Estimates for ideal, clean interfaces

AlGaAs₂(001) [zincblende (100)] on NaCl(100); ML-r²SCAN+rVV10; ideal work of separation (W_sep): 0.38 J m⁻²
HfTe₅(021) on Mo₂GaC(0001); ML-r²SCAN+rVV10; ideal work of separation (W_sep): 2.49 J m⁻²
Zr₃O(0001) on Ho(0001); ML-r²SCAN+rVV10; ideal work of separation (W_sep): 2.98 J m⁻²
Nb₃S₄(101̄0) on ThTe(110); ML-r²SCAN+rVV10; ideal work of separation (W_sep): 1.64 J m⁻²
WTe₂(001) on NiSi(011); ML-r²SCAN+rVV10; ideal work of separation (W_sep): 0.65 J m⁻²
bcc W(100) on Li(100); ML-r²SCAN+rVV10; ideal work of separation (W_sep): 2.23 J m⁻²
ErMg(110) on Cu₃VSe₄(110); ML-r²SCAN+rVV10 (remark: this method failed a lab check: work of separation); ideal work of separation (W_sep): 2.15 J m⁻²
SrMg(110) on Zr₅Al₃C(101̄0); ML-r²SCAN+rVV10; ideal work of separation (W_sep): 1.94 J m⁻²
TiS₃(001) on GaAs(110); ML-r²SCAN+rVV10; ideal work of separation (W_sep): 0.24 J m⁻²
BaNb₄O₆(001) on Ti₃AlC(100); ML-r²SCAN+rVV10; ideal work of separation (W_sep): 3.53 J m⁻²
CaCrO₄(100) on Tl₂O(0001); ML-r²SCAN+rVV10; ideal work of separation (W_sep): 0.34 J m⁻²
I4/mmm MoSi2(110) on P6/mmm MgB2(0001); ML-r²SCAN+rVV10; ideal work of separation (W_sep): 4.2 J m⁻²
P4/mmm FePd(101) on P6422 TaSi2(10-11); ML-r²SCAN+rVV10; ideal work of separation (W_sep): 3.64 J m⁻²
Mo₃Ge(111) on GdVO₄(100); ML-r²SCAN+rVV10 (remark: this method failed a lab check: work of separation); ideal work of separation (W_sep): 1.73 J m⁻²
Sr(0001) on monoclinic MoO₂(100); ML-r²SCAN+rVV10; ideal work of separation (W_sep): 2.19 J m⁻²
PbTe(111) on SnS(100); ML-r²SCAN+rVV10; ideal work of separation (W_sep): 0.33 J m⁻²
Cu(100) on Th₃N₄(0001); ML-r²SCAN+rVV10 (remark: this method failed a lab check: work of separation); ideal work of separation (W_sep): 1.73 J m⁻²
Ti₂N(110) on Lu(101̄1); ML-r²SCAN+rVV10; ideal work of separation (W_sep): 3.45 J m⁻²
Ta₂Ni(211) on Zr₂InN(0001); ML-r²SCAN+rVV10; ideal work of separation (W_sep): 4.3 J m⁻²
TiSi(001) on MgPSe₃(0001); ML-r²SCAN+rVV10 (remark: this method failed a lab check: work of separation); ideal work of separation (W_sep): 0.73 J m⁻²
Pm-3m SmRh(100) on Pm-3m TlCl(100); ML-r²SCAN+rVV10 (remark: this method failed a lab check: work of separation); ideal work of separation (W_sep): 1.33 J m⁻²
Fd-3m TiW(111) [bcc (111)] on Fd-3m Ge(111); ML-r²SCAN+rVV10 (remark: this method failed a lab check: work of separation); ideal work of separation (W_sep): 3.81 J m⁻²
B₁₃C₂(011̄2) on Cu₂ZnSnS₄(001); ML-r²SCAN+rVV10 (remark: this method failed a lab check: work of separation); ideal work of separation (W_sep): 2.79 J m⁻²
Fe₂B(101) on MoGe₂(001); ML-r²SCAN+rVV10; ideal work of separation (W_sep): 3.44 J m⁻²
R-3m Bi(0001) on P42/mnm MgF2(100); ML-r²SCAN+rVV10 (remark: this method failed a lab check: work of separation); ideal work of separation (W_sep): 0.22 J m⁻²
SrMg(100) on BaSnO₃(110); ML-r²SCAN+rVV10 (remark: this method failed a lab check: work of separation); ideal work of separation (W_sep): 2.35 J m⁻²
NiTe₂(0001) on LaPb₃(110); ML-r²SCAN+rVV10; ideal work of separation (W_sep): 1.1 J m⁻²
R-3m RbLuS2(10-14) on Fddd Ag2SO4(011); ML-r²SCAN+rVV10; ideal work of separation (W_sep): 0.95 J m⁻²
Fd-3m MgCu2(100) on I41/amd Zr9S2(001); ML-r²SCAN+rVV10; ideal work of separation (W_sep): 3.16 J m⁻²
IrO₂(100) on LaTaO₄(001); ML-r²SCAN+rVV10 (remark: this method failed a lab check: work of separation); ideal work of separation (W_sep): 1.59 J m⁻²
Nb₃Sn(110) on AlP(110); ML-r²SCAN+rVV10 (remark: this method failed a lab check: work of separation); ideal work of separation (W_sep): 3.41 J m⁻²
HfTe₂(0001) on ZrSi₂(001); ML-r²SCAN+rVV10; ideal work of separation (W_sep): 0.61 J m⁻²